crystal & symmetry & theory & remark & estimated energy gap [eV] \\
\hline
monoclinic strontium lead gallium oxide Sr7PbGa32O56 & C2, No. 5 & ML-hybrid DFT (HSE06) & - & 3.8 \\
Sc8C3OS4 & R-3m & ML-hybrid DFT (HSE06) & - & 0.0 \\
FrNa2TlTe2 & P4/nmm & ML-hybrid DFT (HSE06) & - & 1.8 \\
orthorhombic thallium calcium telluride Tl2CaTe4 & Pnma, No. 62 & an ML model of an optimally tuned hybrid with spin-orbit coupling & - & 0.7 \\
TlPbCuSiO4 & P-1 & ML-hybrid DFT (HSE06) & - & 2.8 \\
orthorhombic calcium mercury fluoride CaHgF6 & Pmm2, No. 25 & ML-hybrid DFT (HSE06) & - & 1.8 \\
trigonal Na6SeS5 & P31m, No. 157 & ML-DD-RSH-CAM with spin-orbit coupling & - & 3.2 \\
orthorhombic lutetium zinc oxide Lu2ZnO4 & Fddd, No. 70 & ML-hybrid DFT (HSE06) & - & 4.3 \\
monoclinic KLi21Sm7At42Au & P21/c, No. 14 & ML-hybrid DFT (HSE06) & 4f levels left out & 2.5 \\
trigonal Rb3Ga2CuP2H4 & P3m1, No. 156 & ML-hybrid DFT (HSE06) & - & 1.8 \\
Na5AgI6 & C2/m & ML-hybrid DFT (HSE06) & - & 4.1 \\
orthorhombic lithium scandium zirconium selenide Li3Sc3ZrSe8 & Fmm2, No. 42 & ML-HSE06+D3 & - & 1.7 \\
orthorhombic Li5AlCrSnF15 & Pmc21, No. 26 & ML-hybrid DFT (HSE06) & - & 5.3 \\
monoclinic strontium scandium fluoride SrSc2F8 & C2/m, No. 12 & ML-DD-RSH-CAM with spin-orbit coupling & - & 11.0 \\
monoclinic Hg3AsBr2Cl & Pm, No. 6 & ML-hybrid DFT (HSE06) & - & 1.7 \\
cubic Sc6Au2CO & Fm-3m, No. 225 & ML-hybrid DFT (HSE06) & - & 0.0 \\
orthorhombic barium calcium manganese nitride Ba2CaMnN4 & Pbca, No. 61 & ML-hybrid DFT (HSE06) & - & 1.1 \\
monoclinic Hf2Ti3SiO12 & C2/m, No. 12 & ML-hybrid DFT (HSE06) & - & 4.2 \\
monoclinic magnesium hafnium tin selenide Mg2HfSn2Se8 & P21, No. 4 & ML-hybrid DFT (HSE06) & - & 1.3 \\
monoclinic barium strontium bismuth oxide Ba7SrBi2O2 & P2/c, No. 13 & ML-hybrid DFT (HSE06) & - & 0.0 \\
hexagonal tantalum bismuth phosphide Ta3Bi8P & P63mc, No. 186 & ML-hybrid DFT (HSE06) & - & 0.0 \\
hexagonal Sr3CoAsH5 & P-6, No. 174 & ML-G0W0 with spin-orbit coupling & - & 1.8 \\
orthorhombic CaLaCuSe2S & Cmcm, No. 63 & ML-HSE06 with spin-orbit coupling & - & 1.9 \\
Fr3LiTaSiH7Os2 & F-43m & ML-hybrid DFT (HSE06) & - & 2.1 \\
SiO(SO3) & Pnma & ML-DD-r2SCANH with spin-orbit coupling & - & 9.3 \\
hexagonal rubidium hafnium chloride Rb2HfCl6 & P63mc, No. 186 & ML-hybrid DFT (HSE06) & - & 5.4 \\
Zn8I2O15 & P-31m & ML-hybrid DFT (HSE06) & - & 2.3 \\
tetragonal titanium nickel phosphide TiNiP2 & P4/nmm, No. 129 & ML-hybrid DFT (HSE06) & - & 0.0 \\
monoclinic GeV2O7 & Cm, No. 8 & ML-hybrid DFT (HSE06) & - & 3.2 \\
tetragonal Ba11C2N10 & P42/mnm, No. 136 & ML-hybrid DFT (HSE06) & - & 1.3 \\
CH4O2F2 & P212121 & ML-evGW0 & - & 11.3 \\
monoclinic intermetallic IrMg & C2/m, No. 12 & ML-hybrid DFT (HSE06) & - & 0.0 \\